Compound	Space group	System	Functional	Result
HgGa4As4S	R3m	-	ML-r2SCAN+rVV10	mean lattice thermal conductivity with one isotope of each element at 300 K by the Boltzmann equation in r2SCAN 5.4 W/(m K)
SrAgSb	P6_3/mmc	temp. 300 K	ML-r2SCAN+rVV10	isotopically pure lattice thermal conductivity 2.26 W/(m K)
ZrNbN3	C2/c	temp. 300 K	ML-r²SCAN	isotopically pure lattice thermal conductivity 7.7 W/(m K)
BiPdAsS6	P312	-	ML-r²SCAN	mean lattice thermal conductivity with one isotope of each element at 300 K by the Boltzmann equation in r2SCAN 3.6 W/(m K)
Ce2YPaO8	I-4m2	temp. 300 K	ML-r²SCAN	isotopically pure lattice thermal conductivity 6.5 W/(m K)
BeCd2Te3	P42_12	-	ML-r2SCAN+rVV10	mean lattice thermal conductivity with one isotope of each element at 300 K by the Boltzmann equation in r2SCAN 3.21 W/(m K)
Sr2VO3(PO4)	Cm	temp. 300 K	ML-r²SCAN	isotopically pure lattice thermal conductivity 2.00 W/(m K)
Pb2UO5	C2/c	temp. 300 K	ML-r2SCAN+rVV10	isotopically pure lattice thermal conductivity 1.44 W/(m K)
ferrous sulfide	P4/nmm	temp. 300 K	ML-r2SCAN+rVV10	isotopically pure lattice thermal conductivity 10.3 W/(m K)
MoOCl	F-43m	temperature: 300	ML-r2SCAN+rVV10	mean lattice thermal conductivity with one isotope of each element at 300 K by the Boltzmann equation in r2SCAN 13.2 W/(m K)
AgCd2BS4	Pmn2_1	temp. 300 K	ML-r²SCAN	isotopically pure lattice thermal conductivity 1.64 W/(m K)
Cu2HfSe3	C2/m	-	ML-r2SCAN+rVV10	mean lattice thermal conductivity with one isotope of each element at 300 K by the Boltzmann equation in r2SCAN 1.58 W/(m K)
Na3InSb2	Ibam	temp. 300 K	ML-r²SCAN	isotopically pure lattice thermal conductivity 0.70 W/(m K)
HfBr2	R3m	-	ML-r2SCAN+rVV10	mean lattice thermal conductivity with one isotope of each element at 300 K by the Boltzmann equation in r2SCAN 17.8 W/(m K)
SrHgSiS4	Pnn2	temperature: 300	ML-r²SCAN	mean lattice thermal conductivity with one isotope of each element at 300 K by the Boltzmann equation in r2SCAN 0.70 W/(m K)
Sr3Sc3NbSi2O14	P321	temperature: 300	ML-r²SCAN	mean lattice thermal conductivity with one isotope of each element at 300 K by the Boltzmann equation in r2SCAN 1.77 W/(m K)